Estimates for ideal, clean interfaces

Formula; Functional; Remark; Work of separation [J/m²]
B6O(01-12) on top of Bi2GeO5(100); ML-estimated r2SCAN+rVV10; -; 3
IrGe(001) on top of PtSn2(111); ML-estimated r2SCAN+rVV10; -; 1.8
Fm-3m VN(100) on R-3m AgScO2(11-20); ML-estimated r2SCAN+rVV10; this method failed a lab check: work of separation; 1.2
LaMg(100) on top of SrWO4(001); ML-estimated r2SCAN+rVV10; this method failed a lab check: work of separation; 2.2
Pd4S(110) on top of Al(100); ML-estimated r2SCAN+rVV10; -; 4.8
HoRh(110) on top of LaSF(001); ML-estimated r2SCAN+rVV10; this method failed a lab check: work of separation; 1.6
F-43m TiNiSn(110) on Ama2 Sr2SnS4(100); ML-estimated r2SCAN+rVV10; -; 1.6
Zr2InN(10-10) on top of RbNdO2(0001); ML-estimated r2SCAN+rVV10; this method failed a lab check: work of separation; 0.4
R-3m Bi3Se4(0001) on R3m NiS(11-20); ML-estimated r2SCAN+rVV10; -; 0.5
Cs2PtCl6(110) on top of Rh2O3(001); ML-estimated r2SCAN+rVV10; -; 0.7
P4/nmm HfSiS(001) on Cmcm LaRh(010); ML-estimated r2SCAN+rVV10; -; 1.2
Nb2GaC(0001) on top of AgScO2(01-12); ML-estimated r2SCAN+rVV10; this method failed a lab check: work of separation; 2.7
Tl(0001) deposited on Mo2C(101); ML-estimated r2SCAN+rVV10; this method has passed no lab check, and failed one on pairs that react; 1.8
P6222 NbGe2(0001) on P63/mmc AuSn(10-10); ML-estimated r2SCAN+rVV10; -; 1.7
Nb4O5(100) on top of TiRu(110); ML-estimated r2SCAN+rVV10; -; 3.5
V3Sn(110) on top of ferroelectric orthorhombic ZrO2(110); ML-estimated r2SCAN+rVV10; this method failed a lab check: work of separation; 3.2